Estimated by a model fitted to DFT

{"compound": "hexagonal Hf5Al3N(10-10)/B2 PrMg(110) stack", "method": "ML-estimated r2SCAN+rVV10", "work of interfacial separation [J/m^2]": 2.3}
{"compound": "tetragonal Ir3Si(110)/fcc Pt(111) stack", "method": "ML-estimated r2SCAN+rVV10", "work of interfacial separation [J/m^2]": 4.56}
{"compound": "P-3m1 Ta2C(10-10) on Pnnm FeAs2(010)", "method": "ML-estimated r2SCAN+rVV10", "remark": "this method failed a lab check: work of separation", "work of interfacial separation [J/m^2]": 3.73}
{"compound": "L12 HfIr3(100)/orthorhombic Sb2Se3(100) stack", "method": "ML-estimated r2SCAN+rVV10", "remark": "this method failed a lab check: work of separation", "work of interfacial separation [J/m^2]": 3.05}
{"compound": "orthorhombic Ta5B6(010)/hexagonal Nb3S4(10-10) stack", "method": "ML-estimated r2SCAN+rVV10", "work of interfacial separation [J/m^2]": 2.59}
{"compound": "rhombohedral B(01-12)/cubic K2PtCl6(100) stack", "method": "ML-estimated r2SCAN+rVV10", "work of interfacial separation [J/m^2]": 0.68}
{"compound": "cubic CuI(110)/tetragonal Na2HgO2(110) stack", "method": "ML-estimated r2SCAN+rVV10", "work of interfacial separation [J/m^2]": 0.19}
{"compound": "tetragonal AgIn5Se8(001)/cubic Si(100) stack", "method": "ML-estimated r2SCAN+rVV10", "work of interfacial separation [J/m^2]": 1.12}
{"compound": "hcp Lu(10-10)/fcc Pd(111) stack", "method": "ML-estimated r2SCAN+rVV10", "work of interfacial separation [J/m^2]": 5.06}
{"compound": "Fd-3m Si(100) on Cmcm DyCl3(001)", "method": "ML-estimated r2SCAN+rVV10", "work of interfacial separation [J/m^2]": 0.3}
{"compound": "trirutile MgSb2O6(001)/tetragonal BaHfN2(001) stack", "method": "ML-estimated r2SCAN+rVV10", "work of interfacial separation [J/m^2]": 1.54}
{"compound": "cubic RhSi(111)/MAX-phase Zr2InN(0001) stack", "method": "ML-estimated r2SCAN+rVV10", "work of interfacial separation [J/m^2]": 4.96}